Estimated by a model fitted to DFT

Pm-3m CsCl(110) on Pn-3m Ag2O(110); surrogate r2SCAN+rVV10; work of separation: 0.75 J/m²
Zr<sub>5</sub>Al<sub>3</sub>C(10-10) on Pd<sub>7</sub>Se<sub>2</sub>(001); surrogate r2SCAN+rVV10; work of separation: 3.92 J/m²
Cr<sub>3</sub>C<sub>2</sub>(001) on CoGa(110); surrogate r2SCAN+rVV10; work of separation: 3.98 J/m²
TiAl(101)/OsO<sub>2</sub>(101) interface; surrogate r2SCAN+rVV10 (remark: this method has passed no lab check, and failed one on pairs that react); work of separation: 4.78 J/m²
Pm-3m LaPb3(110) on P4132 Mo3Al2C(100); surrogate r2SCAN+rVV10; work of separation: 2.29 J/m²
Sb<sub>2</sub>Te<sub>2</sub>Se(0001) on tetragonal GeO<sub>2</sub>(100); surrogate r2SCAN+rVV10; work of separation: 0.24 J/m²
SiTe<sub>2</sub>(10-10) on WSe<sub>2</sub>(0001); surrogate r2SCAN+rVV10 (remark: this method failed a lab check: work of separation); work of separation: 0.16 J/m²
Pb(111)/TiB(101) interface; surrogate r2SCAN+rVV10 (remark: this method has passed no lab check, and failed one on pairs that react); work of separation: 1.94 J/m²
CoGe<sub>2</sub>(111) on SrRuO<sub>3</sub>(010); surrogate r2SCAN+rVV10; work of separation: 2.34 J/m²
LaPt<sub>2</sub>(111) on ScPd<sub>3</sub>(100); surrogate r2SCAN+rVV10; work of separation: 3.14 J/m²
TmIn<sub>3</sub>(100) on Y<sub>2</sub>Si<sub>2</sub>O<sub>7</sub>(110); surrogate r2SCAN+rVV10 (remark: this method failed a lab check: work of separation); work of separation: 1.12 J/m²
Zn(0001)/Hf-terminated SrHfO<sub>3</sub>(010) interface; surrogate r2SCAN+rVV10 (remark: this method failed a lab check: a work of adhesion's change between two substrates); work of separation: 0.77 J/m²
I4/mcm CoSn2(110) on F-43m GaN(110); surrogate r2SCAN+rVV10 (remark: this method failed a lab check: work of separation); work of separation: 1.5 J/m²
HfN(100) on Cs(100); surrogate r2SCAN+rVV10; work of separation: 0.35 J/m²
YbIn(111) on Ru(0001); surrogate r2SCAN+rVV10; work of separation: 3 J/m²
Fm-3m YB12(110) on Pm-3m LaZn(110); surrogate r2SCAN+rVV10; work of separation: 3.56 J/m²
Na(110) on HfO2(100) (polar orthorhombic hafnia structure); surrogate r2SCAN+rVV10 (remark: this method failed a lab check: a work of adhesion's change between two substrates); work of separation: 0.9 J/m²
R-3c LaCuO3(11-20) on P-421c Pd4Se(001); surrogate r2SCAN+rVV10; work of separation: 1.93 J/m²
Bi<sub>2</sub>O<sub>2</sub>Se(103) on Dy<sub>2</sub>O<sub>2</sub>Te(103); surrogate r2SCAN+rVV10; work of separation: 1.32 J/m²
ScPd<sub>3</sub>(100) on GdSb(100); surrogate r2SCAN+rVV10; work of separation: 2.66 J/m²
P4/mmm Ba2Nb5O9(001) on Cmcm VB(010); surrogate r2SCAN+rVV10; work of separation: 4.58 J/m²
Mo<sub>3</sub>Te<sub>4</sub>(01-12) on Ni<sub>2</sub>In<sub>3</sub>(01-11); surrogate r2SCAN+rVV10; work of separation: 0.83 J/m²
AlInP<sub>2</sub>(112) [zincblende (110)] on LiBr(100); surrogate r2SCAN+rVV10; work of separation: 0.27 J/m²
ZrB<sub>12</sub>(100) on TaSb<sub>2</sub>(10-1); surrogate r2SCAN+rVV10; work of separation: 1.45 J/m²
P63/mmc Co(10-10) on F-43m GaAs(110); surrogate r2SCAN+rVV10 (remark: this method failed a lab check: work of separation); work of separation: 2.11 J/m²
Fm-3m LaMg3(110) on I-42d AgInTe2(110); surrogate r2SCAN+rVV10 (remark: this method failed a lab check: work of separation); work of separation: 1.4 J/m²
SiTe<sub>2</sub>(10-10) on MgSe(100); surrogate r2SCAN+rVV10 (remark: this method failed a lab check: work of separation); work of separation: 0.19 J/m²
HfMo<sub>2</sub>(110) on Pa(110); surrogate r2SCAN+rVV10; work of separation: 4.22 J/m²
Tb(0001) on SrSn(001); surrogate r2SCAN+rVV10; work of separation: 1.6 J/m²
LaRhO<sub>3</sub>(100) on Rb<sub>2</sub>S(110); surrogate r2SCAN+rVV10; work of separation: 1.06 J/m²
Pm-3m HfRu(110) on Im-3m Ta(110); surrogate r2SCAN+rVV10; work of separation: 5.46 J/m²
Pnnm FeP2(001) on Pcca BiGaO3(001); surrogate r2SCAN+rVV10; work of separation: 1.45 J/m²